Surrogate-model predictions

hexagonal Sc₅Ge₃(101̄0)/hexagonal TiB₂(0001) stack by ML-predicted r2SCAN+rVV10 -> work of separation (WoS) 4.6 J/m^2
aragonite-type LaBO₃(101)/4H SiC(112̄0) stack by ML-predicted r2SCAN+rVV10 -> work of separation (WoS) 1.1 J/m^2
Pm-3m YbPd(110) on Fm-3m Ar(100) by ML-predicted r2SCAN+rVV10 (remark: this method failed a lab check: work of separation) -> work of separation (WoS) 0.2 J/m^2
Pm-3m NbO(100) on Fd-3m Gd2Sn2O7(110) by ML-predicted r2SCAN+rVV10 (remark: this method failed a lab check: work of separation) -> work of separation (WoS) 1.9 J/m^2
hexagonal Co(101̄1)/L12 ThRh₃(100) stack by ML-predicted r2SCAN+rVV10 -> work of separation (WoS) 4.2 J/m^2
tetragonal Y₂BiO₂(103)/fcc Au(100) stack by ML-predicted r2SCAN+rVV10 -> work of separation (WoS) 1.6 J/m^2
cubic TiW(110) [bcc (110)]/cubic MgPd(110) stack by ML-predicted r2SCAN+rVV10 -> work of separation (WoS) 3.7 J/m^2
rhombohedral BaGeF₆(101̄0)/cubic SnTe(100) stack by ML-predicted r2SCAN+rVV10 -> work of separation (WoS) 0.2 J/m^2
trigonal SrZn₂P₂(0001)/monoclinic ZnSiO₃(100) stack by ML-predicted r2SCAN+rVV10 -> work of separation (WoS) 1.2 J/m^2
hexagonal Zr(101̄1)/hexagonal ZnS(101̄0) stack by ML-predicted r2SCAN+rVV10 (remark: this method failed a lab check: work of separation) -> work of separation (WoS) 2.1 J/m^2
Cr(110)/Ta-ended aluminium diboride-type TaB₂(0001) by ML-predicted r2SCAN+rVV10 (remark: this method has passed no lab check, and failed one on pairs that react) -> interfacial cleavage energy 5 J/m^2
hexagonal Pd₂Ge(112̄1)/chalcopyrite AgAlTe₂(110) stack by ML-predicted r2SCAN+rVV10 (remark: this method failed a lab check: work of separation) -> work of separation (WoS) 1.1 J/m^2